Surrogate-model predictions for known or invented materials (not calculations).

Calculations on Cu2AlS3 [Imm2] with ML-r2SCAN yield a compression modulus of 87 GPa.
With ML-HSE06 on a learned potential's paths, we obtain for S migration by the vacancy mechanism in Bi2S3 [R-3m] (charge: -2, path: the easiest) an E$_{mig}$ of 0.99 eV.
Calculations on Ti$_3$Ta$_3$B$_4$ [Amm2, no. 38] with ML-r2SCAN yield a modulus of rigidity (G) of 168 GPa.
Calculations on MnPd$_6$Au [P4/mmm, no. 123] with ML-r2SCAN yield a modulus of rigidity (G) of 50 GPa.
Calculations on 1T'-MoTe$_2$ (001)/monoclinic BiScO$_3$ (010) with ML-r2SCAN+rVV10 with HSE06 band edges (remark: this method failed a lab check) yield a Schottky barrier to the conduction band of 1.46 eV.
Calculations on the β-Al$_{0.5}$Ga$_{1.5}$O$_3$/β-AlInO$_3$ heterojunction on β-Al$_{1.25}$In$_{0.25}$Ga$_{0.5}$O$_3$($\bar{2}$01) with an ML model of a dielectric-dependent hybrid + spin-orbit coupling (remark: this method failed a lab check) yield an E$_v$(first layer) - E$_v$(second layer) of -0.43 eV.
With ML-r2SCAN+rVV10, we obtain for rutile IrO$_2$ (110) deposited on TiSi2-type RuAl$_2$ (101) (remark: this method failed a lab check) an ideal work of separation of 3.60 J/m².
With ML-r2SCAN+rVV10, we obtain for a film of Cu (111) on Al$_2$SiO$_5$ (001) (remark: this method failed a lab check) an ideal work of separation of 0.83 J/m².
Calculations on CuSi$_2$BAs$_4$ [I$\bar{4}$2m, no. 121] with ML-HSE06+D3 (remark: without LO-TO splitting) yield a maximum zone-center phonon frequency (no LO-TO splitting) of 600 cm⁻¹.
Calculations on Cs$_3$NbO$_4$ [P6$_3$, no. 173] with ML-HSE06 yield an estimated bandgap of 5.23 eV.
Calculations on Ba in Al at 550 K with ML-r2SCAN yield a GB segregation free energy of -2.25 eV.
With ML-r2SCAN, we obtain for the Pt$_3$Ba$_2$C$_4$(31$\bar{2}$) surface [C2/m, no. 12] a work function φ of 2.94 eV.
With ML-r2SCAN, we obtain for Sc$_6$Cu$_5$Al [Cmmm, no. 65] an estimated bandgap of 0.00 eV.
With ML-r2SCAN with HSE06 band edges, we obtain for IrTe$_2$ in contact with β-Ga$_2$O$_3$ (001) (remark: this method failed a lab check) a Schottky barrier to the conduction band of 1.25 eV.
Calculations on BiNdO3 [R3c] with ML-HSE06 yield an electronic contribution to the dielectric constant of 4.49.
Calculations on ordered LiHf$_{0.5}$Zr$_{0.5}$CoSi [P$\bar{4}$m2, no. 115] with ML-r2SCAN yield an E$_{form}$ of -0.49 eV per atom.